Surrogate-model predictions

According to ML-DFT-HSE06, the Sc(Zr)–Zn(Zr) pair in monoclinic ZrO2 has a binding energy of the complex (neutral defects, positive means attraction) of 0.92 eV.
According to ML-estimated DFT-HSE06, the P(Si)–Zn(C) pair in 3C-SiC in F-43m, no. 216 has a binding energy of the complex ((P(Si)-Zn(C))^{0} formed from P(Si)^{+1} + Zn(C)^{-1}, positive means attraction) of 1.53 eV.